Formula  Symmetry  System  Method  Solution energy relative to the elemental solute [eV]
bct indium  -  dilute Ag dopant  ML-DFT (r2SCAN)  0.3
face-centered cubic silver  -  dilute Sn dopant  ML-DFT (r2SCAN)  0.0
Ir (iridium)  Fm-3m  dilute Mo dopant  ML-DFT (r2SCAN)  -1.2
Cr  Im-3m  dilute C solute  ML-DFT (r2SCAN)  2.1
Nb (niobium)  Im-3m  dilute La dopant  ML-DFT (r2SCAN)  2.0
fcc aluminum  -  dilute Sn dopant  ML-DFT (r2SCAN)  1.1
Mn (manganese)  I-43m  dilute Sc dopant  ML-DFT (r2SCAN)  -0.3
Y (yttrium)  Im-3m  dilute Zn dopant  ML-DFT (r2SCAN)  -0.2
Cu  Fm-3m  dilute Sn solute  ML-DFT (r2SCAN)  0.5